Estimated by a model fitted to DFT

crystal & functional & remark & work of separation [J/m^2] \\
\hline
Pm-3m Ni3Si(100) on P213 RuSi(100) & ML-r²SCAN+rVV10 & this method failed a lab check: work of separation & 4.61 \\
Pm-3m NdCd(110) on Fm-3m KH(110) & ML-r²SCAN+rVV10 & this method failed a lab check: work of separation & 1.1 \\